Learned estimates of DFT results for possibly hypothetical materials.

crystal	space group	system	method	remark	result
monoclinic YGaTe3	C2/m, no. 12	tellurium-site vacancy, in the growth that favours it most	ML-r2SCAN+rVV10 with HSE06 band edges	further charges may be stable	formation energy for E_F in the middle of the band gap 1.83 eV
orthorhombic Sr2VN3	Cmce, no. 64	vanadium self-interstitial, in the growth that favours it most	ML-r2SCAN with HSE06 band edges	further charges may be stable	formation energy for E_F in the middle of the band gap 2.18 eV
inverse perovskite Ba3GeO	Pnma, no. 62	interstitial sodium atom	an ML model of the study of a defect (r2SCAN+rVV10, against HSE06's band edges)	further charges may be stable	defect formation energy (DFE) with E_F at the center of the band gap, under defect-favoring growth conditions 1.62 eV
cubic TaFeCoBe	F-43m, no. 216	iron-site vacancy, in the growth that favours it most	ML-r2SCAN with HSE06 band edges	further charges may be stable	formation energy for E_F in the middle of the band gap 1.23 eV
monoclinic CdSbAs	C2, no. 5	arsenic-site vacancy, in the growth that favours it most	ML-r2SCAN+rVV10 with HSE06 band edges	further charges may be stable	formation energy for E_F in the middle of the band gap 1.13 eV
triclinic YPSe3S	P-1, no. 2	fluorine at the selenium position, in the growth that favours it most	ML-r2SCAN+rVV10 with HSE06 band edges	further charges may be stable	formation energy for E_F in the middle of the band gap 1.34 eV
Bi4Cu4S9	Pnma	Sb on S's site, in the growth that favours it most	ML-r2SCAN with HSE06 band edges	further charges may be stable	formation energy for E_F in the middle of the band gap 1.20 eV
tetragonal KNaLaNbO5	P4/nmm, no. 129	interstitial chlorine atom, in the growth that favours it most	ML-r2SCAN with HSE06 band edges	further charges may be stable	formation energy for E_F in the middle of the band gap 1.84 eV
triclinic InFeO3	P-1, no. 2	iron-site vacancy, in the growth that favours it most	ML-r2SCAN with HSE06 band edges	further charges may be stable	formation energy for E_F in the middle of the band gap 3.45 eV
rhombohedral CuBaO2	R-3m, no. 166	barium on the copper site, in the growth that favours it most	ML-r2SCAN with HSE06 band edges	further charges may be stable	formation energy for E_F in the middle of the band gap 2.39 eV
triclinic Sn3ZrO8	P-1, no. 2	tin self-interstitial, in the growth that favours it most	ML-r2SCAN with HSE06 band edges	further charges may be stable	formation energy for E_F in the middle of the band gap 0.55 eV
orthorhombic dicalcium stannide	-	magnesium at the calcium position, in the growth that favours it most	ML-r2SCAN with HSE06 band edges	further charges may be stable	formation energy for E_F in the middle of the band gap 0.17 eV